Estimates, from a fitted model

Columns: ML-estimated Debye characteristic temperature [K]; ML-estimated modulus of compression [GPa]
CaPSn, 280 47.5
AlPd7, 280 183
ordered Hg0.5Cd0.5Pt (P4/mmm, #123), 200 155
CeFeAsO0.98F0.02, 310 91
pyrochlore Sm2Hf2O7, 460 175
LaCuRh, 210 95
NdAg4P3, 250 85
Tl(FeS)2, 210 44.7